## Ag₂MgSiTe₄ in I4̄2m, #121, Te-site Sb (Sb_Te)
ML-r²SCAN+rVV10, against HSE06's band edges results
energy separation between the deepest defect level and the nearest band edge: 0.57 eV

## MgCd₃Te₄ in I4̄2m, #121, H interstitial defect (Hᵢ)
ML-r²SCAN+rVV10, against HSE06's band edges results
energy separation between the deepest defect level and the nearest band edge: 0.85 eV

## SiTe2 in I-42d, Sb on Te's site
ML-r²SCAN, against HSE06's band edges results
energy separation between the deepest defect level and the nearest band edge: 0.74 eV

## HgZnAsI in Pmma, #51, Cu interstitial defect (Cuᵢ)
ML-r²SCAN+rVV10, against HSE06's band edges results
energy separation between the deepest defect level and the nearest band edge: 0.437 eV

## NaLi₂SbTe₃ in Pnma, #62, Te-site Pb (Pb_Te)
ML-r²SCAN, against HSE06's band edges results
energy separation between the deepest defect level and the nearest band edge: 0.76 eV

## Ag₂GeSe₂S in Cmc2₁, #36, N interstitial defect (Nᵢ)
ML-r²SCAN+rVV10, against HSE06's band edges results
energy separation between the deepest defect level and the nearest band edge: 0.359 eV

## Sr₆HfO₈ in P4₁22, #91, Sr self-interstitial (Srᵢ)
ML-r²SCAN, against HSE06's band edges results
energy separation between the deepest defect level and the nearest band edge: 0.88 eV

## ZnGa₂SnP₄ in I4̄2m, #121, Sn-site Cr (Cr_Sn)
ML-r²SCAN, against HSE06's band edges results
energy separation between the deepest defect level and the nearest band edge: 0.71 eV

## Al₄Si₃Sn₂Se₄S in I4̄, #82, Al-site Be (Be_Al)
ML-r²SCAN, against HSE06's band edges results
energy separation between the deepest defect level and the nearest band edge: 0.381 eV

## MgCd3Sb8Si2Br16 in P3m1, interstitial H
ML-r²SCAN+rVV10, against HSE06's band edges results
energy separation between the deepest defect level and the nearest band edge: 0.427 eV

## InAl3P4 in P-43m, Sr on In's site
ML-r²SCAN, against HSE06's band edges results
energy separation between the deepest defect level and the nearest band edge: 0.65 eV

## BeSiP₂ in I4̄2d, #122, Cu interstitial defect (Cuᵢ)
ML-r²SCAN, against HSE06's band edges results
energy separation between the deepest defect level and the nearest band edge: 0.262 eV